Neural-network predictions for materials that may not exist:

- MnFeS2 (Pccm): ML-r2SCAN+rVV10 shear modulus 18 GPa